Machine-learned estimates follow: all values approximate what the named method would give, and none is a calculation or measurement. Some random noise has been added.

Applied to Pd at an interstitial site at the interface of Si(111) with an overlayer of YGa (remark: an idealized interface), ML-estimated DFT (r2SCAN) gives the segregation energy (negative when the best interface site is more stable than a site inside the semiconductor) as -3.9 eV.
The interface segregation energy for the Ge_Si substitutional defect in the interfacial region of YGa6/Si(111) (remark: an idealized interface), according to ML-estimated DFT (r2SCAN), is about -0.1 eV.
The ML-estimated DFT (r2SCAN) data give the interfacial segregation energy for an interstitial Pd atom at the boundary between Si(110) and a film of HfGa3 (remark: an idealized interface) as about -1.6 eV.
What does ML-estimated DFT (r2SCAN) give for the interface segregation energy (lowest-energy interface site minus semiconductor bulk site) of an extra N atom between lattice sites at the interface between Hf and Si(001) (remark: an idealized interface)? -2.2 eV.
For the W interstitial at the plane of contact between Tl and Ge(111) (remark: an idealized interface), ML-estimated DFT (r2SCAN) gives the best-site segregation energy as -1.74 eV.
For reference, the ML-estimated DFT (r2SCAN) segregation energy (dopant energy at the best interface site minus that inside the semiconductor) for the vanadium interstitial at the plane of contact between YSi and Ge(110) (remark: an idealized interface) is -2.92 eV.
If you need the interfacial dopant segregation energy for a single B interstitial at the interface between Pd and Si(001) (remark: an idealized interface), ML-estimated DFT (r2SCAN) gives about -2.5 eV.
For a single Pt interstitial at the junction of Ru2Si and Ge(111) (remark: an idealized interface), we find the ML-estimated DFT (r2SCAN) best-site segregation energy to be -1.7 eV.
The best-site segregation energy (interface minus semiconductor interior) obtained with ML-estimated DFT (r2SCAN) for substitutional S on the Si site at an interface site in the Mo/Si(001) stack (remark: an idealized interface) is -1.60 eV.
For a system consisting of substitutional In on the Si site in the interfacial region of YGa/Si(111) (remark: an idealized interface), the ML-estimated DFT (r2SCAN) best-site segregation energy (interface minus semiconductor interior) is -2.1 eV.
For an interface between ErS (relaxed from COD 1527342) and Si(111) containing Ge on a host lattice site (remark: an idealized interface), the segregation energy (energy change on moving the dopant from inside the semiconductor to its most stable interface site) at the ML-estimated DFT (r2SCAN) level of theory is -0.24 eV.
With ML-estimated DFT (r2SCAN), the segregation energy (final minus initial energy as the dopant leaves the semiconductor interior for the best interface site) for the Ti interstitial at the interface of Si(001) with an overlayer of Sc0.9Al0.1O1.5 (remark: an idealized interface; a learned potential made the glass) is -2.8 eV.
With the ML-estimated DFT (r2SCAN) functional, the energy of segregation (dopant at the optimal interface site minus dopant in the semiconductor) for S substituting for Si at the plane of contact between ErSi and SiGe(001) (remark: an idealized interface) works out to -5.2 eV.
Estimated bulk-to-interface transfer energy (dopant energy at the best interface site minus that in the semiconductor) for substitutional Zn on the Si site in the interfacial region of Ta0.8B0.2O2.3/Si3Ge(001) (remark: an idealized interface; a learned potential made the glass) (ML-estimated DFT (r2SCAN)): 0.18 eV.
In the ML-estimated DFT (r2SCAN) description of substitutional C at the plane of contact between Y0.8Sr0.2O1.4 and Si(001) (remark: an idealized interface; a learned potential made the glass), the minimum segregation energy (interface minus semiconductor interior, at the most favourable site) is -1.54 eV.
The value we adopt for the ML-estimated DFT (r2SCAN) bulk-to-interface transfer energy (dopant energy at the best interface site minus that in the semiconductor) of substitutional Zn on the Si site at the interface between NbAu2 and Si(001) (remark: an idealized interface) is about -2.1 eV.
The interfacial segregation energy for Ga at a site normally held by Ge at the Li (bcc)/Ge(110) interface (remark: an idealized interface), according to ML-estimated DFT (r2SCAN), is about -0.8 eV.
Within the ML-estimated DFT (r2SCAN) approximation, the interface segregation energy (referenced to the dopant inside the semiconductor, negative if the best interface site attracts it) for the Lu/SiGe(001) heterointerface hosting Zn occupying one Si site (remark: an idealized interface) takes the value about -0.5 eV.
